Output of a DFT surrogate (not calculations)

With ML-r²SCAN+rVV10, we obtain for Sr4As2O(001) [I4/mmm] on ScBO3(10-11) [R-3c] (remark: this method failed a lab check) an ideal work of separation (W_sep) of 1.17 J/m2.